Learned estimates of DFT results:

Crystal	Space group	Case	Method	BEEF-vdW adsorption energy of CO [eV]
TiRhSn	F-43m	(100) surface	ML-BEEF-vdW, on RPBE's structures	-1.5